ordered Sc0.2In0.8N in Cmc21, orthorhombic by ML-r2SCAN meta-GGA => vibrational free energy (1000 K) -236 meV/atom
glassy Te0.44Bi0.3La0.16Hf0.1O1.77 by ML-r2SCAN with HSE06's shift (remark: a learned potential made the glass; this method failed a lab check) => refractive index at 633 nm 2.17
Ho2SrTe4 in Pnma, orthorhombic, at 300 K by ML-r2SCAN meta-GGA => lattice thermal conductivity (c) 1.1 W/(m K)
AlBa2O3F in P4/nmm, tetragonal by ML-r2SCAN + spin-orbit coupling => conduction spin splitting coefficient α 0.000 eV Å
PbTe(100)/Te4O9(0001) stack by ML-r2SCAN+rVV10 with HSE06 band edges => conduction offset (film less substrate) -0.3 eV
BaAgMnSe3 in P21/m by ML-r2SCAN meta-GGA => spin polarisation of current 99 %
Ba2GeSi2 in C2/m, monoclinic by ML-r2SCAN meta-GGA => Young's modulus 64 GPa
Y2Sn3Ga4Al in P-4m2 by ML-r2SCAN meta-GGA => longitudinal sound speed 3.7 km/s
cesium permanganate in Cmcm, orthorhombic by ML-r2SCAN meta-GGA => Poisson ratio 0.31
Bi15In4TiS14 in Cmmm, orthorhombic by ML-DFT (PBEsol) => volume 27 Å³ per atom
CaPt2ZnGa in I-4m2 by ML-r2SCAN meta-GGA => absorption of a small sphere in water (700 to 1350 nm) 5.8 μm²/μm³
HfMnSn in Pnma by ML-r2SCAN meta-GGA => mean phonon frequency 142 cm-1